Li(110)/anatase-structured TiO2(101) | ML-r²SCAN+rVV10 (remark: this method failed a lab check) | work of interfacial separation per unit area: 1.8 J m⁻²
ReSc2P3(11-20) slab (No. 166) | ML-r²SCAN+rVV10 | workfunction: 4.2 eV